Machine-learning estimates, not calculations

Formula  Method  Remark  Work of separation W$_{sep}$ [J/m²]
Fe (100)/BaSe (100) interface  ML-estimated r2SCAN+rVV10  this method failed a lab check: work of separation  0.8
Sr (001) on Ga-terminated Ti$_2$GaC (0001) (211 MAX structure)  ML-estimated r2SCAN+rVV10  this method has passed no lab check, and failed one on pairs that react  1.6
Mo$_5$Si$_3$ (110)/TiSi (001) interface  ML-estimated r2SCAN+rVV10  -  3.5
P63mc CuI(10-10) on P-3m1 AgScSe2(10-14)  ML-estimated r2SCAN+rVV10  -  0.3
Ni$_3$Sn$_4$ (20$\bar{1}$)/Pt (111) interface  ML-estimated r2SCAN+rVV10  -  3.3
Nd (0001)/Ir$_2$P (110) interface  ML-estimated r2SCAN+rVV10  -  3.9
Al(111) on BaF2(111) (fluorite structure)  ML-estimated r2SCAN+rVV10  this method failed a lab check: a work of adhesion's change between two substrates  0.5
TiRu (111)/MgTiO$_3$ (0001) interface  ML-estimated r2SCAN+rVV10  this method failed a lab check: work of separation  1.8
Cu (111)/GaO$_2$H (100) interface  ML-estimated r2SCAN+rVV10  this method failed a lab check: work of separation  0.6
TiW (110) [bcc (110)]/KO (010) interface  ML-estimated r2SCAN+rVV10  this method failed a lab check: work of separation  0.9
HfSiO$_4$ (100)/CuInO$_2$ (01$\bar{1}$2) interface  ML-estimated r2SCAN+rVV10  -  1.5
Fm-3m HoAs(100) on Pm-3m CuAu3(111)  ML-estimated r2SCAN+rVV10  -  1.7
Fd-3m HfMo2(100) on Fm-3m BaF2(111)  ML-estimated r2SCAN+rVV10  this method failed a lab check: work of separation  1.1
Fm-3m Au(110) on Ibam V6Si5(110)  ML-estimated r2SCAN+rVV10  -  2.8
F-43m CuI(111)A on R-3m RbSmS2(0001)  ML-estimated r2SCAN+rVV10  -  0.3
Fe$_3$Al$_2$Si$_4$ (010)/PdCoO$_2$ (0001) interface  ML-estimated r2SCAN+rVV10  -  5.2
MnPd (001)/Sc$_2$C (0001) interface  ML-estimated r2SCAN+rVV10  -  3
Fm-3m Co2MnSi(110) on Pnma Cr3C2(001)  ML-estimated r2SCAN+rVV10  -  4.4
I4/mcm Ta2B(211) on R-3m Sb(0001)  ML-estimated r2SCAN+rVV10  -  2
R-3m PdCoO2(0001) on Fd-3m Ti2C(111)  ML-estimated r2SCAN+rVV10  -  6.7
Al (100)/AlInN$_2$ (100) [wurtzite (11-20)] interface  ML-estimated r2SCAN+rVV10  this method failed a lab check: work of separation  2.5
FeNi$_3$ (110)/GaF$_3$ (01$\bar{1}$2) interface  ML-estimated r2SCAN+rVV10  this method failed a lab check: work of separation  1
Ta$_2$Si (211)/LaB$_6$ (111) interface  ML-estimated r2SCAN+rVV10  -  2.8
Fm-3m ZrN(100) on Fm-3m CeO2(111)  ML-estimated r2SCAN+rVV10  this method failed a lab check: work of separation  2.4